Sr2Ru2GeN (space group Immm, orthorhombic) was studied in ML-DFT (r2SCAN), where its interband ε2 (1.5 eV) equals 12.8.
Pd3ZnNb2 (space group Cmcm, orthorhombic) was studied in ML-DFT (r2SCAN), where its interband ε2 (1.5 eV) equals 32.7.
Within ML-DFT (r2SCAN), V3Ru4Cu (space group R-3m, rhombohedral) is found to have an interband ε2 (1.5 eV) of 54.9.
Within ML-DFT (r2SCAN), Y2Pd3CuSn4 (space group P-4m2, tetragonal) is found to have an interband ε2 (1.5 eV) of 16.0.
ThSiNiB2C (space group Cm, monoclinic) was studied in ML-DFT (r2SCAN), where its interband ε2 (1.5 eV) equals 18.9.
Mg2Pd4Pt2P (space group I4/mmm, tetragonal) was studied in ML-DFT (r2SCAN), where its interband ε2 (1.5 eV) equals 26.5.
Sr5Mg6ZnSbPd5 (space group I-4m2, tetragonal) was studied in ML-DFT (r2SCAN), where its interband ε2 (1.5 eV) equals 19.6.
Within ML-DFT (r2SCAN), Cu7Zn5 (space group C2/m, monoclinic) is found to have an interband ε2 (1.5 eV) of 4.02.